A fitted model's guesses for materials that may not exist (not first-principles results):

According to ML-r2SCAN, a film of crystalline Hf3WC4 on a-ZrO2, with 2 O/nm² at the interface (remark: a learned potential made the glass; this method failed a lab check) has an effective work function of 4.5 eV.

According to ML-r2SCAN+rVV10, amorphous Sb33Ba18S49 (remark: a learned potential made the glass) has an elastic modulus of 25 GPa.